Estimated by a model fitted to DFT

Calculations on P63/mcm Sc5Si3(0001) on Pm-3m ZrRu(100) with surrogate r2SCAN+rVV10 yield a work per unit area to separate the interface into two free surfaces of 4.15 J/m^2. Calculations on ZrSi (001) [Cmcm]/NiSi3P4 (102) [I-42m] with surrogate r2SCAN+rVV10 (remark: this method failed a lab check: work of separation) yield a work per unit area to separate the interface into two free surfaces of 2 J/m^2. Calculations on Rh(111) on NaTaO3(010) (orthorhombic perovskite structure) with surrogate r2SCAN+rVV10 (remark: this method failed a lab check: a work of adhesion's change between two substrates) yield a reversible work per unit area to separate the interface into two free surfaces of 0.8 J/m^2. Calculations on PdAs2 (110) [Pa-3]/Ti3Se4 (10-10) [P63/m] with surrogate r2SCAN+rVV10 yield a work per unit area to separate the interface into two free surfaces of 1.36 J/m^2. Calculations on Pd2Si (0001) [P-62m]/TmIn3 (111) [Pm-3m] with surrogate r2SCAN+rVV10 yield a work per unit area to separate the interface into two free surfaces of 2.59 J/m^2. With surrogate r2SCAN+rVV10, we obtain for CoSn2 (100) [I4/mcm]/ZnCN2 (110) [I-42d] (remark: this method failed a lab check: work of separation) a work per unit area to separate the interface into two free surfaces of 0.51 J/m^2. With surrogate r2SCAN+rVV10, we obtain for Zr (0001) on top of YSi (010) (CrB type) (remark: this method has passed no lab check, and failed one on pairs that react) a reversible work per unit area to separate the interface into two free surfaces of 2.39 J/m^2. Calculations on Fm-3m Ag(111) on P-6m2 NbN(10-10) with surrogate r2SCAN+rVV10 yield a work per unit area to separate the interface into two free surfaces of 1.43 J/m^2. Calculations on C2/m CuAl(10-1) on Pm-3m ScPt3(100) with surrogate r2SCAN+rVV10 yield a work per unit area to separate the interface into two free surfaces of 4.42 J/m^2. Calculations on GdNbO4 (010) [C2/c]/BN (0001) [P63/mmc] with surrogate r2SCAN+rVV10 yield a work per unit area to separate the interface into two free surfaces of 0.3 J/m^2. Calculations on Co2Al9 (101) [P21/c]/ZrO2 (101) [P42/nmc] with surrogate r2SCAN+rVV10 (remark: this method failed a lab check: work of separation) yield a work per unit area to separate the interface into two free surfaces of 1.61 J/m^2. Calculations on Ti (0001) [P63/mmc]/SnO2 (101) [P42/mnm] with surrogate r2SCAN+rVV10 (remark: this method failed a lab check: work of separation) yield a work per unit area to separate the interface into two free surfaces of 6.41 J/m^2. Calculations on Nb3B4 (001) [Immm]/ScPd3 (110) [Pm-3m] with surrogate r2SCAN+rVV10 yield a work per unit area to separate the interface into two free surfaces of 4.04 J/m^2. Calculations on NbAu2 (10-11) [P6/mmm]/W (110) [Im-3m] with surrogate r2SCAN+rVV10 yield a work per unit area to separate the interface into two free surfaces of 4.77 J/m^2. Calculations on P4/mmm CoPt(100) on Fm-3m CaF2(111) with surrogate r2SCAN+rVV10 (remark: this method failed a lab check: work of separation) yield a work per unit area to separate the interface into two free surfaces of 0.64 J/m^2. With surrogate r2SCAN+rVV10, we obtain for PdCoO2 (01-12) [R-3m]/FeRh (100) [Pm-3m] a work per unit area to separate the interface into two free surfaces of 3.55 J/m^2. With surrogate r2SCAN+rVV10, we obtain for Fm-3m LaSb(100) on Pnma Sr2Sn(100) (remark: this method failed a lab check: work of separation) a work per unit area to separate the interface into two free surfaces of 0.7 J/m^2. With surrogate r2SCAN+rVV10, we obtain for CaCd2Sb2 (0001) [P-3m1]/Pr2O3 (0001) [P-3m1] a work per unit area to separate the interface into two free surfaces of 0.88 J/m^2. Calculations on CoGa (110) [Pm-3m]/InP (100) [F-43m] with surrogate r2SCAN+rVV10 (remark: this method failed a lab check: work of separation) yield a work per unit area to separate the interface into two free surfaces of 2.15 J/m^2. With surrogate r2SCAN+rVV10, we obtain for SnO2 (100) [P42/mnm]/RbN3 (100) [I4/mcm] a work per unit area to separate the interface into two free surfaces of 0.4 J/m^2. With surrogate r2SCAN+rVV10, we obtain for P63/mmc Ti2AlN(0001) on I4/mcm Zr2Ni(211) a work per unit area to separate the interface into two free surfaces of 4.06 J/m^2. With surrogate r2SCAN+rVV10, we obtain for Y5Si3 (0001) [P63/mcm]/CaMg2Bi2 (0001) [P-3m1] (remark: this method failed a lab check: work of separation) a work per unit area to separate the interface into two free surfaces of 2.18 J/m^2. Calculations on LaMg (100) [Pm-3m]/ZnSnP2 (100) [I-42d] with surrogate r2SCAN+rVV10 (remark: this method failed a lab check: work of separation) yield a work per unit area to separate the interface into two free surfaces of 2.97 J/m^2. With surrogate r2SCAN+rVV10, we obtain for Si2N2O (110) [Cmc21]/Na2PtO2 (011) [Immm] a work per unit area to separate the interface into two free surfaces of 1.71 J/m^2.